Surrogate-model predictions for possibly hypothetical materials

hexagonal zirconium titanium cobalt phosphide (ZrTi$_{12}$Co$_{2}$P$_{5}$) (space group P$\bar{6}$m2, hexagonal) | ML-PBEsol | electron-phonon resistivity at 300 K: 82 μΩ cm
tetragonal scandium indium silicide (Sc$_{4}$In$_{21}$Si$_{12}$) (space group P4/mmm, tetragonal) | ML-r²SCAN | electron-phonon resistivity at 300 K: 56 μΩ cm
hexagonal strontium lithium zirconium boride (Sr$_{5}$Li$_{2}$Zr$_{3}$B) (space group P$\bar{6}$2m, hexagonal) | ML-r²SCAN | electron-phonon resistivity at 300 K: 93 μΩ cm
orthorhombic Pt-Rh compound PtRh$_{2}$ (space group Pmc2$_{1}$, orthorhombic) | ML-PBEsol | electron-phonon resistivity at 300 K: 11 μΩ cm